# Neural-network predictions for real and hypothetical materials (not calculations)

Calculations on a C substitutional on Se in PGa₂Se₄ (P4/nnc, tetragonal) (optimal growth conditions for forming the defect) with ML-r2SCAN+rVV10 with HSE06 band edges (remark: further charges may be stable) yield a midgap formation energy of 3.35 eV.

With ML-r2SCAN with HSE06 band edges, we obtain for O vacancy in C15H18O2S (Pmc21) (in the growth that favours it most) (remark: further charges may be stable) a midgap formation energy of 0.57 eV.

With an ML model of the study of a defect (r2SCAN+rVV10, against HSE06's band edges), we obtain for a H interstitial defect in Gd₂Te₄P₄S₃ (C2/c, monoclinic) (remark: further charges may be stable) a formation energy of the defect with the Fermi level at mid-gap, under growth conditions that favour it of 1.26 eV.

Calculations on a Mn substitutional on Lu in thortveitite-type Lu₂Si₂O₇ (optimal growth conditions for forming the defect) with ML-r2SCAN with HSE06 band edges (remark: further charges may be stable) yield a midgap formation energy of 0.52 eV.

Calculations on a Co substitutional on Sb in Ag₃SbS₄ (Pmn2₁, orthorhombic) with an ML model of the study of a defect (r2SCAN, against HSE06's band edges) (remark: further charges may be stable) yield a formation energy of the defect with the Fermi level at mid-gap, under growth conditions that favour it of 1.49 eV.

With ML-r2SCAN with HSE06 band edges, we obtain for an Ag substitutional on Mg in ZrMg₃SrN₄ (I4₁/a, tetragonal) (optimal growth conditions for forming the defect) (remark: further charges may be stable) a midgap formation energy of 2.30 eV.

With ML-r2SCAN with HSE06 band edges, we obtain for a native Dy interstitial in MgDy₂S₄ (Pnma, orthorhombic) (optimal growth conditions for forming the defect) (remark: further charges may be stable) a midgap formation energy of -0.11 eV.

Calculations on P on S's site in GeSeS (Cc) (in the growth that favours it most) with ML-r2SCAN with HSE06 band edges (remark: further charges may be stable) yield a midgap formation energy of 1.08 eV.

With an ML model of the study of a defect (r2SCAN, against HSE06's band edges), we obtain for a Cl interstitial defect in TaAlN₂ (P6₃/mmc, hexagonal) (remark: further charges may be stable) a formation energy of the defect with the Fermi level at mid-gap, under growth conditions that favour it of 8.67 eV.

With ML-r2SCAN with HSE06 band edges, we obtain for an Y-on-Sb antisite defect in Sb₂Y₄O₁₁ (C2/c, monoclinic) (optimal growth conditions for forming the defect) (remark: further charges may be stable) a midgap formation energy of 1.27 eV.

With ML-r2SCAN with HSE06 band edges, we obtain for a Cl substitutional on O in InScO₃ (R3̄, rhombohedral) (optimal growth conditions for forming the defect) (remark: further charges may be stable) a midgap formation energy of 1.41 eV.

Calculations on a Na substitutional on Ca in Hf₂Al₂Ca₂O₉ (Pbcn, orthorhombic) (optimal growth conditions for forming the defect) with ML-r2SCAN with HSE06 band edges (remark: further charges may be stable) yield a midgap formation energy of -0.33 eV.